# Machine-learning estimates for real and hypothetical materials

## ML BiOI supported on 1T-TaSe2
ML-r²SCAN+rVV10 with HSE06 band edges results
remark: this method failed a lab check
electron injection barrier: 0.20 eV

## ML Sb2Te3 supported on Ru(10-10)
ML-r²SCAN+rVV10 with HSE06 band edges results
remark: this method failed a lab check
electron injection barrier: -0.13 eV

## ML α-In2Se3 (octahedral In down) supported on Au(100)
ML-r²SCAN+rVV10 with HSE06 band edges results
remark: this method failed a lab check
electron injection barrier: -0.44 eV

## monolayer MoSe2 on Ni(111)
ML-r²SCAN+rVV10 with HSE06 band edges results
remark: this method failed a lab check
electron injection barrier: 0.82 eV

## ML BiOI supported on MoSi2(110)
ML-r²SCAN+rVV10 with HSE06 band edges results
remark: this method failed a lab check
electron injection barrier: -0.61 eV

## ML GaS supported on TaSe2
ML-r²SCAN+rVV10 with HSE06 band edges results
remark: this method failed a lab check
electron injection barrier: 1.95 eV

## monolayer α-In2Se3 (tetrahedral In down) on Al(110)
ML-r²SCAN+rVV10 with HSE06 band edges results
remark: this method failed a lab check
electron injection barrier: 0.15 eV

## ML WSSe (Se side down) supported on Rh(100)
ML-r²SCAN+rVV10 with HSE06 band edges results
remark: this method failed a lab check
electron injection barrier: 1.11 eV

## ML MoSi2N4 supported on TiC(100)
ML-r²SCAN+rVV10 with HSE06 band edges results
remark: this method failed a lab check
electron injection barrier: 0.77 eV

## ML ZrS2 supported on Rh(111)
ML-r²SCAN+rVV10 with HSE06 band edges results
remark: this method failed a lab check
electron injection barrier: 0.64 eV

## ML PbI2 supported on Bi(01-12)
ML-r²SCAN+rVV10 with HSE06 band edges results
remark: this method failed a lab check
electron injection barrier: -0.09 eV

## ML BiOI supported on AuAl2(111)
ML-r²SCAN+rVV10 with HSE06 band edges results
remark: this method failed a lab check
electron injection barrier: -0.55 eV